Estimates, from a fitted model

Columns: ML-estimated band-gap energy [eV]; ML-estimated volume modulus [GPa]; ML-estimated modulus of rigidity [GPa]; ML-estimated melting temperature [kelvin]
Na2ZnGe2Te6 = 1.09 21 9 750
Ag3SbO3 = 2.29 43 12 880
Sb2Te1.88Se1.12 (space group R-3m, rhombohedral) = 0.31 44 20 890
Sr2MnRu2O8 = 0.63 130 51 1600
Bi(AgS)2 (space group I4/mmm, tetragonal) = 1.06 48 14 940
CuEuS0.54Se1.46 = 1.41 64 26 1400
Sr0.92Ba0.08SnO3 = 4.21 170 90 2100
Nb0.95Ta0.05NaSe2O7 = 3.75 35 29 1000